ML-r²SCAN+rVV10 with HSE06 band edges gives the strontium(10$\bar{1}$0)/germanium selenide (001) interface, lattice match 2 (remark: this method failed a lab check) an n-type Schottky barrier of 0.59 eV.
ML-r²SCAN+rVV10 with HSE06 band edges gives the indium(110)/BST50(100) [perovskite (110)] interface (remark: this method failed a lab check) an n-type Schottky barrier of 0.12 eV.
ML-r²SCAN+rVV10 with HSE06 band edges predicts that I4/mmm HfH2(101) on P-4m2 AlGaAs2(001) [zincblende (100)] (remark: this method failed a lab check) has an n-type Schottky barrier of 0.93 eV.
ML-r²SCAN+rVV10 with HSE06 band edges predicts that the tetragonal yttrium disilicide (001)/copper(I) chloride (110) interface, lattice match 2 (remark: this method failed a lab check) has an n-type Schottky barrier of 1.44 eV.
ML-r²SCAN+rVV10 with HSE06 band edges predicts that the cobalt monosilicide (100)/LaAsTe(001) interface (remark: this method failed a lab check) has an n-type Schottky barrier of 0.13 eV.
ML-r²SCAN+rVV10 with HSE06 band edges gives P63/mmc Dy(10-11) on I4/mmm Ba4Sb2O(001) (remark: this method failed a lab check; 4f levels left out) an n-type Schottky barrier of -0.15 eV.
ML-r²SCAN+rVV10 with HSE06 band edges predicts that the tetrairon nitride (111)/rhodium trifluoride (01$\bar{1}$2) interface (remark: this method failed a lab check) has an n-type Schottky barrier of 1.63 eV.
ML-r²SCAN+rVV10 with HSE06 band edges predicts that the gold(110)/strontium sulfide (100) interface (remark: this method failed a lab check) has an n-type Schottky barrier of 1.33 eV.
ML-r²SCAN+rVV10 with HSE06 band edges gives the VNi$_{3}$(101)/rhombohedral copper aluminum oxide (01$\bar{1}$2) interface (remark: this method failed a lab check) an n-type Schottky barrier of 1.42 eV.
ML-r²SCAN+rVV10 with HSE06 band edges gives the NbGa$_{3}$(112)/Cu$_{2}$CdSiSe$_{4}$(110) interface (remark: this method failed a lab check) an n-type Schottky barrier of 0.53 eV.
ML-r²SCAN+rVV10 with HSE06 band edges predicts that the iron(110)/tetragonal zirconia(001) interface (remark: this method failed a lab check) has an n-type Schottky barrier of 1.20 eV.
ML-r²SCAN+rVV10 with HSE06 band edges predicts that the Ti$_{5}$Si$_{4}$(001)/cubic zinc sulfide (110) interface (remark: this method failed a lab check) has an n-type Schottky barrier of 1.28 eV.
ML-r²SCAN+rVV10 with HSE06 band edges predicts that the NbGa$_{3}$(112)/monoclinic HZO(10$\bar{2}$) [ferroelectric hafnia (210)] interface (remark: this method failed a lab check) has an n-type Schottky barrier of 1.94 eV.
ML-r²SCAN+rVV10 with HSE06 band edges gives the molybdenum(110)/cadmium tin phosphide (110) interface (remark: this method failed a lab check) an n-type Schottky barrier of 0.15 eV.
ML-r²SCAN+rVV10 with HSE06 band edges gives Fm-3m Cu(100) on Pbam Ca2SnO4(010) (remark: this method failed a lab check) an n-type Schottky barrier of 1.33 eV.
ML-r²SCAN+rVV10 with HSE06 band edges predicts that the VIr$_{3}$(110)/neodymium(III) sulfide (101) interface, lattice match 3 (remark: this method failed a lab check; 4f levels left out) has an n-type Schottky barrier of -0.03 eV.
ML-r²SCAN+rVV10 with HSE06 band edges gives the titanium monosilicide (001)/silica(100) (P4$_{1}$2$_{1}$2) interface (remark: this method failed a lab check) an n-type Schottky barrier of 3.12 eV.
ML-r²SCAN+rVV10 with HSE06 band edges predicts that the titanium ditelluride (0001)/hexagonal gallium nitride (10$\bar{1}$0) interface (remark: this method failed a lab check) has an n-type Schottky barrier of 1.84 eV.
ML-r²SCAN+rVV10 with HSE06 band edges predicts that the tungsten mononitride (0001)/NaInSe$_{2}$(10$\bar{1}$4) interface (remark: this method failed a lab check) has an n-type Schottky barrier of -0.18 eV.
ML-r²SCAN+rVV10 with HSE06 band edges gives the titanium trialuminide (101)/Zr$_{3}$GeO$_{8}$(101) interface (remark: this method failed a lab check) an n-type Schottky barrier of 1.08 eV.
ML-r²SCAN+rVV10 with HSE06 band edges predicts that P6/mmm TaB2(10-12) on R-3c LaAlO3(01-12) (remark: this method failed a lab check) has an n-type Schottky barrier of 2.08 eV.
ML-r²SCAN+rVV10 with HSE06 band edges predicts that the trinickel diselenide (01$\bar{1}$2)/boron phosphide (110) interface (remark: this method failed a lab check) has an n-type Schottky barrier of 1.25 eV.
ML-r²SCAN+rVV10 with HSE06 band edges gives the PrMg$_{2}$(100)/arsenic telluride (201) interface (remark: this method failed a lab check; 4f levels left out) an n-type Schottky barrier of 0.16 eV.
ML-r²SCAN+rVV10 with HSE06 band edges gives the TiRu(100)/CdZnTe$_{2}$(112) [zincblende (110)] interface (remark: this method failed a lab check) an n-type Schottky barrier of 0.57 eV.
ML-r²SCAN+rVV10 with HSE06 band edges gives Pnma PdSi(101) on R-3c Ga2O3(0001) (remark: this method failed a lab check) an n-type Schottky barrier of 1.45 eV.
ML-r²SCAN+rVV10 with HSE06 band edges predicts that the SrSn(111)/strontium peroxide (001) interface (remark: this method failed a lab check) has an n-type Schottky barrier of 1.87 eV.
ML-r²SCAN+rVV10 with HSE06 band edges gives the molybdenum monocarbide (11$\bar{2}$0)/hexagonal molybdenum disulfide (0001) interface (remark: this method failed a lab check) an n-type Schottky barrier of 0.49 eV.
ML-r²SCAN+rVV10 with HSE06 band edges gives the ytterbium(111)/tetragonal zirconia(101) interface (remark: this method failed a lab check) an n-type Schottky barrier of 0.82 eV.
ML-r²SCAN+rVV10 with HSE06 band edges predicts that Cmcm TiSi2(010) on P-4m2 InGaSb2(100) [zincblende (110)] (remark: this method failed a lab check) has an n-type Schottky barrier of 0.03 eV.
ML-r²SCAN+rVV10 with HSE06 band edges gives the rhodium(111)/YNiSb(100) interface (remark: this method failed a lab check) an n-type Schottky barrier of 0.26 eV.
ML-r²SCAN+rVV10 with HSE06 band edges predicts that the zirconium dihydride (112)/vanadium pentoxide (001) interface (remark: this method failed a lab check) has an n-type Schottky barrier of 0.32 eV.
ML-r²SCAN+rVV10 with HSE06 band edges predicts that the iridium monosilicide (101)/hafnium trisulfide (001) interface, lattice match 2 (remark: this method failed a lab check) has an n-type Schottky barrier of 0.27 eV.